Task: estimate the ML-HSE06 result for Ba2HfReN5 (I4/mmm).
Answer: electronic permittivity 6.7

Q: What does ML-r²SCAN give for rhombohedral NaSnZrVO6 (R3m, No. 160)?
A: The electronic permittivity by r2SCAN is 4.8.

Task: estimate the ML-r2SCAN+U result for NaLi3Nb4O12 (C2/c).
Answer: electronic permittivity 4.5

Task: estimate the ML-r²SCAN result for monoclinic CoInMo2O8 (C2/c, No. 15).
Answer: electronic permittivity by r2SCAN 6.5

Q: What does ML-r²SCAN give for Pb2BiAuS4 (Cm)?
A: The electronic permittivity is 12.

Task: estimate the ML-r²SCAN result for monoclinic Li2HgGeSeS3 (Cm, No. 8).
Answer: electronic permittivity 5.6

Task: estimate the ML-HSE06 result for InCrO4 (Cmcm).
Answer: electronic permittivity 3.9

Q: What does ML-r²SCAN give for wurtzite-stannite Cu2MgSnS4?
A: The electronic permittivity is 7.7.